# Values estimated by a neural network for known or invented materials (not simulated directly)

Crystal, Symmetry, System, Functional, Remark, Result
Pb2KBr5, "I4/mcm, tetragonal", "(101) face, from the bulk band edges", ML-HSE06, -, ionization potential 7.09 eV
FeSe2O5, "Pbcn, orthorhombic", -, ML-r²SCAN+U and PBEsol+U, -, electronic permittivity 4.30
CaZrO3/Pb0.5Ca0.5ZrO3 heterostructure on a (001) Ba0.5Pb0.5SnO3 substrate, -, -, an ML model of a dielectric-dependent hybrid+SOC, this method failed a lab check, hole barrier from the first layer into the second -1.38 eV
Cd4MgAg2SiTe8, "I-4m2, tetragonal", (001) face, ML-r²SCAN+rVV10, -, ionization potential 5.22 eV
Ni4GaPt4, I4/mmm, -, ML-r2SCAN, -, bulk modulus 225 GPa
Ga3ZnTh2, "Fmmm, orthorhombic", (012) face, ML-r²SCAN+rVV10, -, work function 3.87 eV
Ta2CuRe, Fm-3m, (221) surface, ML-r2SCAN, -, surface energy 2.73 J/m²
Os(0001)/InSe monolayer, -, -, ML-r²SCAN+rVV10, -, unrelaxed work of separation 2.15 J/m²